Compound	Space group	Method	Width of the hyperbolic region [eV]
Ca6Ni5Bi	No. 71	ML-r2SCAN	0.00
Ca2CoP6	No. 38	ML-r2SCAN	0.08
La3Pd	No. 44	ML-r2SCAN	0.00
SbSn5Se6	No. 12	ML-r2SCAN+rVV10	0.00
Pd2HfTe3	No. 11	ML-r2SCAN	0.00
SbAu	No. 164	ML-r2SCAN+rVV10	0.00
La4Mg12InGa9Ge4Rh4	No. 123	ML-r2SCAN	0.00
ReC (rhenium monocarbide)	No. 63	ML-r2SCAN	0.02
MgTi4S8	C2/m	ML-r2SCAN	0.42
K2PtI5	No. 65	ML-r2SCAN+rVV10	1.40
Y2Mg4MnGa2	No. 47	ML-r2SCAN	0.00
Ba2InGa7	No. 115	ML-r2SCAN	0.00
Cu2ZrSi	No. 63	ML-r2SCAN	0.00
PtPa4S8	C2/m	ML-r2SCAN	0.00
Hf5NbSi4	No. 83	ML-r2SCAN	0.00
Ba2Ag4Al3In	No. 25	ML-r2SCAN	0.00
Sc6MgIr5	Immm	ML-r2SCAN	0.00
CaMg2Sn2	I4/mmm	ML-r2SCAN	0.00
ZnCd3Te2O2	No. 115	ML-r2SCAN+rVV10	0.00
Sr2La4P3	I-4m2	ML-r2SCAN	0.00
ZnIn6Sn	P4/mmm	ML-r2SCAN	0.00
YCo2NiB	No. 123	ML-r2SCAN	0.00
Sc4AgSe2	No. 63	ML-r2SCAN	0.00
Al2InSn9Se6	No. 123	ML-r2SCAN+rVV10	0.00
LaHfZn3Cu13Pd2	No. 99	ML-r2SCAN	0.00
LiAg7Sn8P4	No. 6	ML-r2SCAN	0.00
Sc3Ga2Ge3	No. 108	ML-r2SCAN	0.00
Mg40Zn5Fe6Si4	No. 38	ML-r2SCAN	0.00
Sr2Pt3Al5	No. 109	ML-r2SCAN	0.00
Y10Te5C3SeS4	No. 129	ML-r2SCAN	0.13
Pt6Ag5Ga	Immm	ML-r2SCAN	0.00
HfPdZn2	No. 123	ML-r2SCAN	0.00